Compound; Symmetry; Theory; Speed of sound (longitudinal) [km s⁻¹]
Ba3Sr2Al20Pd5; P-42m; ML-r²SCAN; 5.34
tetragonal TiZn3; I4/mmm; ML-r²SCAN; 5.08